Surrogate-model predictions

m-HfO2, complex formed by substitutional indium on the hafnium site and substitutional molybdenum on the hafnium site | ML-estimated hybrid DFT (HSE06) | binding energy Eb (Fermi level at the host's own trapped hole's level, > 0 is attractive): -0.08 eV